Estimates for ideal, clean interfaces

According to ML-estimated r²SCAN+rVV10, P6/mmm CoSn (0001) on top of Fm3̄m YB₁₂ (111) has a W_sep of 5.37 J/m².
According to ML-estimated r²SCAN+rVV10, Fm3̄m Li₂Se (110) on top of Fm3̄m SrF₂ (110) has a W_sep of 0.89 J/m².